Estimates for ideal, clean interfaces

Within ML-r2SCAN+rVV10, a MoO2 (010) (P21/c)/LaRh (010) (Cmcm) stack is found to have a work of separation (WoS) of 1.91 J/m2.
Within ML-r2SCAN+rVV10, I4/mcm V5Si3(101) on P212121 Ag2GeO3(010) (remark: this method failed a lab check: work of separation) is found to have a work of separation (WoS) of 3.43 J/m2.
Pm-3m ThRh3(111) on Pn-3m Cu2O(111) was studied in ML-r2SCAN+rVV10 (remark: this method failed a lab check: work of separation), where its work of separation (WoS) equals 2.76 J/m2.
a LaMg3 (100) (Fm-3m)/TaTe2 (20-1) (C2/m) stack was studied in ML-r2SCAN+rVV10, where its work of separation (WoS) equals 1.48 J/m2.